# Approximate values from a learned model for possibly hypothetical materials (not calculations)

With ML-r²SCAN+rVV10, we obtain for V(110) deposited on MgGa2O4(001) (remark: this method failed a lab check) a Young–Dupré contact angle of 110 °.

Calculations on Rh(001) deposited on SrHfO3(001) with ML-r²SCAN+rVV10 (remark: this method failed a lab check) yield a Young–Dupré contact angle of 115 °.

Calculations on Hf(0001) deposited on Ti-terminated Ti2GaC(0001) with ML-r²SCAN+rVV10 (remark: this method failed a lab check) yield a Young–Dupré contact angle of 14 °.

Calculations on Ga(010) deposited on CaZrO3(001) with ML-r²SCAN+rVV10 (remark: this method failed a lab check) yield a Young–Dupré contact angle of 101 °.

Calculations on Ir(111) on PbF2(110) (fluorite structure) with ML-r²SCAN+rVV10 (remark: this method failed a lab check) yield a Young–Dupré contact angle of 139 °.

Calculations on RuAl(110) on V2O5(001) (shcherbinaite structure) with ML-r²SCAN+rVV10 (remark: this method failed a lab check) yield a Young–Dupré contact angle of 117 °.

Calculations on Fe(110) deposited on LiF(001) with ML-r²SCAN+rVV10 (remark: this method failed a lab check) yield a Young–Dupré contact angle of 150 °.

With ML-r²SCAN+rVV10, we obtain for Na(110) deposited on IrO2(101) (remark: this method failed a lab check) a Young–Dupré contact angle of 0 °.

Calculations on K(110) deposited on LiTaO3(11−20) with ML-r²SCAN+rVV10 (remark: this method failed a lab check) yield a Young–Dupré contact angle of 0 °.

Calculations on Ce(001) deposited on SrMoO4(001) with ML-r²SCAN+rVV10 (remark: this method failed a lab check) yield a Young–Dupré contact angle of 86 °.

With ML-r²SCAN+rVV10, we obtain for Zn(0001) deposited on Al2SiO5(001) (remark: this method failed a lab check) a Young–Dupré contact angle of 80 °.

With ML-r²SCAN+rVV10, we obtain for Sb(0001) on Y2Si2O7(110) (thortveitite structure) (remark: this method failed a lab check) a Young–Dupré contact angle of 82 °.